Values estimated by a neural network for real and hypothetical materials

Q: What does ML-r2SCAN+rVV10 give for monolayer WSe2 on IrTe2?
A: The unrelaxed work of separation is 0.32 J/m².

Task: estimate the ML-r2SCAN+rVV10 result for Ru(11-20)/single-layer PtS2.
Answer: unrelaxed work of separation 4.72 J/m²

Task: estimate the ML-r2SCAN+rVV10 result for TiTe2/single-layer HfS2.
Answer: unrelaxed work of separation 0.25 J/m²

Q: What does ML-r2SCAN+rVV10 give for NbN(100)/single-layer SnSe2?
A: The unrelaxed work of separation is 2.34 J/m².